However they are worded, all statements below give machine-learned estimates of the named method's results, not calculations or measurements. Some random noise has been added.

ML-DFT-HSE06 puts the complex binding energy (> 0 is attractive) for neutral defects for the S–C complex (Sᵢ–Cᵢ) in AlAs at 1.5 eV.
[ML-DFT-HSE06] The total binding energy (energy released on assembling the neutral cluster from isolated neutral defects) for a cluster of two As and two Be substituted next to a vacancy in α-Ge is 5.0 eV.
System: a vacancy of Si next to Mn on Si's site in ZrSiO4 (I41/amd); functional: ML-DFT-HSE06; complex binding energy (neutral defects, positive = bound): 2.5 eV.
What does ML-DFT-HSE06 give for the binding energy (positive if they attract) (between neutral defects) of the $\mathrm{Pt_{i}}$–$\mathrm{Si_{P}}$ complex in ZB InP? about 0.9 eV.
As for one zinc atom in an interstitial position at the junction of ZrSi and Si(110) (remark: an idealized interface), the interface segregation energy (lowest-energy interface site minus semiconductor bulk site) with ML-DFT-r2SCAN comes out at about -1.8 eV.
Note that the ML-DFT-r2SCAN segregation energy (dopant energy at the best interface site minus that inside the semiconductor) for an interface between TaPd₃ (relaxed from COD 1523443) and Ge(001) containing a single silver interstitial (remark: an idealized interface) is -1.4 eV.
According to ML-DFT-r2SCAN, the dopant segregation energy (best interface site relative to the semiconductor interior, negative if the interface is preferred) for the O_i defect at the interface of PtSi on Ge(111) (remark: an idealized interface) equals about -0.73 eV.
What does ML-DFT-HSE06 give for the neutral-interstitial binding energy of an interstitial lithium atom held at a vacancy with three Bi on neighbouring lattice sites in α-Ge? about 0.9 eV.
Using ML-DFT-HSE06, we find that the neutral-pair binding energy (positive when the pair is more stable than its separate neutral parts) for sodium on the W sublattice directly beside a single iron atom replacing W in 1L-WS₂ is about 0.9 eV.
The ML-DFT-HSE06 prediction for the complex binding energy (positive = bound) for neutral defects of the Sc_Ga-V_Ga complex in gallium nitride is about 0.2 eV.
Here the segregation energy per dopant atom for one lithium atom in an interstitial position at the a-Hf₂La₂O₇/Si(001) interface (remark: an idealized interface; a learned potential made the glass) is given by ML-DFT-r2SCAN as -2.1 eV.
The ML-DFT-r2SCAN functional places the interface segregation energy (referenced to the dopant inside the semiconductor, negative if the best interface site attracts it) for indium substituting for Si at the Ti₂Cu₃/Si(001) interface (remark: an idealized interface) at about -1.6 eV.
The ML-DFT-r2SCAN prediction for the relaxed separation work (lower of the values for leaving the impurity on the film or on the substrate) of an interface holding hydrogen at 3/4 monolayer coverage between Au(111) and SiC(110) (zinc blende structure) (remark: not checked against measurements) is about 0.19 J/m^2.
The association energy (isolated defects minus complex) for neutral pair from neutral constituents obtained with ML-DFT-HSE06 for a pair made of a F dopant on a Ge site and a Pt dopant on a Ge site (FGe–PtGe) in zinc-blende SiGe (ordered mixed crystal) is about 1.1 eV.
The predicted interfacial work of separation for Ta₂C(0001) (anti-CdI2 type) coated with Li(110), with chlorine at a dose of 6.5e14 cm^-2 at the boundary (remark: this method has passed no lab check, and failed one on pairs that react), using ML-r2SCAN+rVV10, is about 1.0 J/m^2.
Note that the ML-DFT-HSE06 binding energy of the complex for neutral pair from neutral constituents (positive = bound) for a pair made of the silver interstitial and substitutional copper on the zirconium site in zircon-type ZrSiO₄ is 6.3 eV.
ML-DFT-HSE06 | N on O's site next to interstitial F in wurtzite BeO (P63mc) | binding energy (positive if they attract) (between neutral defects) | 3.6 eV
